compound; symmetry; method; result
Cr(110) on GeO2(0001) (quartz structure); -; ML-r²SCAN+rVV10 with HSE06 band edges; electron injection barrier 0.93 eV
CaYBiPSe5; Cmcm; ML-r²SCAN+rVV10; shear elastic modulus 19.6 GPa